Values estimated by a neural network for possibly hypothetical materials

According to ML-r²SCAN, NaSrSn2Si2 (P63/mmc) has a reflectance dip wavelength of 594 nm.

According to ML-r2SCAN+rVV10, rhombohedral Cs2Y5Zr4N8F3 (R-3m) has a C44 of 42.6 GPa.

At the ML-r²SCAN level, orthorhombic Pd5Zn3 (Pbam) shows a luminous transmittance of a 10 nm thick film of 25.2 %.

According to ML-r2SCAN+rVV10, orthorhombic TiP2Se6 (Amm2) has an electron effective mass along c of 2.69 m₀.